| Formula | Space group | Functional | Piezoelectric stress coefficient e_33 maximized over crystal orientation [C m⁻²] |
|---|---|---|---|
| Ag2BaS4Ti | I222 | ML-DFT-r2SCAN | 0.11 |